# Output of a DFT surrogate for materials that may not exist (not calculations)

At the ML-r2SCAN level, monoclinic Se4 Ti1 Tl2 (C2/m) shows a cohesive energy of 3.46 eV/atom.